Properties predicted by machine learning for known or invented materials:

ML-r2SCAN run on Cs₂Th(NO₃)₆ in P2₁/c finished: elastic constant (C44) = 8.7 GPa
ML-r2SCAN run on CaNi₆As₂ in P4/mmm finished: resistivity times mean free path along best axis = 11.8 ×10⁻¹⁶ Ω m²
ML-r2SCAN+rVV10 run on KAg2CuCl6 in P63/mmc finished: interband ε2 (1 eV) = 4.81
ML-r2SCAN run on Y32Ga7Si7PtSe in P-1 finished: universal anisotropy index = 0.36
ML-r2SCAN shifted to the HSE06 gap run on NaLuMo₂O₈ in Pbcn finished: Abbe number = 28.7
ML-r2SCAN with spin–orbit coupling run on Rb2W2O7 in C2/m finished: r2SCAN gap with the coupling = 4.56 eV
ML-r2SCAN shifted to the HSE06 gap run on Cu2MgSiS4 in Pmn21 finished: onset of direct absorption at 10 per μm = 3.96 eV
ML-r2SCAN+rVV10 run on PtHfTeSe₆ in Pm finished: hole mass (along c) = 0.82 m_e
ML-r2SCAN+rVV10 run on hexagonal NbN(101̄1) on top of HfS₂(0001) finished: interface dipole = -1.39 eV
ML-r2SCAN run on Ga25Te48 in Cm finished: net magnetic moment = 0.000 μB per atom
ML-r2SCAN+rVV10 and r2SCAN run on Mg2SeS in P3m1 finished: largest shear thickness coupling k2 = 9.3 %
ML-DD-r2SCANH with spin-orbit coupling run on InRhO3 in Pnma finished: excess of the least direct gap over the band gap by DD-r2SCANH = 0.000 eV
ML-r2SCAN run on LiHfSnS₄ in Imma finished: states at the Fermi level = 0.290 per eV per atom
ML-r2SCAN run on V₉CrFe₂Ru₁₂ in I2₁3 finished: interband ε2 (2 eV) = 41.6
ML-r2SCAN+U run on BaBiCr₂O₈ in F222 finished: density = 5.27 g/cm³
ML-r2SCAN run on Sr₂Pd₃AuAl₄ in P4̄m2 finished: resistivity times mean free path along worst axis = 24.4 ×10⁻¹⁶ Ω m²